Estimates, from a fitted model

Columns: ML-estimated optical dielectric constant; ML-estimated bulk modulus [gigapascals]
P2$_1$/m Ba$_{0.92}$Ca$_{0.08}$N$_6$ | 3.02 37
CoCsF$_{13}$Hf$_2$Rb$_2$ | 2.05 35
P6$_3$mc MnO$_4$Rb$_6$ | 3.18 32
Cd$_{0.96}$Zn$_{0.04}$As$_2$ | 11.2 45
CaMn$_3$O$_{12}$Ti$_4$ | 5.8 200
KTl3Cl4 | 3.85 19
LaTiF7 | 2.38 46
Bi0.66Y0.34VO4 | 5.1 100